Estimates for ideal, clean interfaces

Q: What does ML-r2SCAN+rVV10 give for CaBr₂ (010) [Pnnm] covered by TaN (10-10) [P-6m2] (remark: this method failed a lab check: work of separation)?
A: The ideal work of separation (W_sep) is 0.22 J/m².

Q: What does ML-r2SCAN+rVV10 give for TaP (103) [I4₁md] covered by Zn (0001) [P6₃/mmc]?
A: The ideal work of separation (W_sep) is 1.38 J/m².

Task: estimate the ML-r2SCAN+rVV10 result for BeS (100) [F-43m] covered by MgTe₂ (100) [Pa-3].
Answer: ideal work of separation (W_sep) 0.85 J/m²

Task: estimate the ML-r2SCAN+rVV10 result for CuPd(110) on ReB2(10−10) (rhenium diboride structure) (remark: this method has passed no lab check, and failed one on pairs that react).
Answer: separation work 4.27 J/m²

Q: What does ML-r2SCAN+rVV10 give for La₂O₃ (110) [Ia-3] covered by Pd (110) [Fm-3m] (remark: this method failed a lab check: work of separation)?
A: The ideal work of separation (W_sep) is 1.8 J/m².

Task: estimate the ML-r2SCAN+rVV10 result for Cr₃C (011) [Pnma] covered by Ti₂AlC (0001) [P6₃/mmc].
Answer: ideal work of separation (W_sep) 4.71 J/m²

Q: What does ML-r2SCAN+rVV10 give for PbTiO₃ (100) [P4mm] covered by Zr₅Al₃C (10-10) [P6₃/mcm] (remark: this method failed a lab check: work of separation)?
A: The ideal work of separation (W_sep) is 2.07 J/m².

Task: estimate the ML-r2SCAN+rVV10 result for Pnma BaI2(100) on R-3c NaNO3(10-11).
Answer: ideal work of separation (W_sep) 0.38 J/m²